formula  method  remark  result
amorphous Sr0.71Si0.22La0.07O1.25  ML-HSE06  a learned potential made the glass  estimated band gap including tail states 4.45 eV
amorphous Al53Sc33Sb14 oxide  ML-r2SCAN  a learned potential made the glass  estimated band gap including tail states 3.69 eV
amorphous S0.86As0.14  ML-HSE06  a learned potential made the glass  estimated band gap (tail states excluded) 3.04 eV
amorphous Si0.65Ca0.35O1.65  ML-r2SCAN  a learned potential made the glass  estimated band gap including tail states 4.42 eV
amorphous Y42Sb36Sr22 oxynitride with 25% N  ML-r2SCAN  a learned potential made the glass  estimated band gap including tail states 2.57 eV
amorphous S0.42As0.4Si0.18  ML-HSE06  a learned potential made the glass  estimated band gap (tail states excluded) 2.53 eV
amorphous Si0.77Ta0.18Y0.05Ox  ML-r2SCAN  a learned potential made the glass  estimated band gap including tail states 4.17 eV
amorphous silicon magnesium lanthanum oxynitride (Mg/(Si+Mg+La) = 0.39, La/(Si+Mg+La) = 0.05, N/(N+O) = 0.08)  ML-HSE06  a learned potential made the glass  estimated band gap including tail states 4.82 eV
amorphous Si49La32Sr19 oxynitride with 32% N  ML-HSE06  a learned potential made the glass  estimated band gap including tail states 3.99 eV
amorphous As0.48Te0.33Si0.19  ML-HSE06  a learned potential made the glass  estimated band gap (tail states excluded) 1.61 eV
amorphous Se0.51Ga0.41Si0.08  ML-r2SCAN+D3  a learned potential made the glass  estimated band gap (tail states excluded) 1.99 eV
amorphous Si66Al18Ta16 oxide  ML-r2SCAN  a learned potential made the glass  estimated band gap including tail states 3.85 eV
amorphous Se0.39Te0.26Ga0.2As0.15  ML-HSE06  a learned potential made the glass  estimated band gap (tail states excluded) 1.70 eV
amorphous Sb62Al38 oxynitride with 30% N  ML-r2SCAN  a learned potential made the glass  estimated band gap including tail states 2.15 eV
amorphous Ge0.34Ga0.28Se0.2As0.18  ML-HSE06  a learned potential made the glass  estimated band gap (tail states excluded) 1.81 eV
amorphous Mg37Ge30Rh19Y14 oxide  ML-HSE06  a learned potential made the glass  estimated band gap including tail states 4.42 eV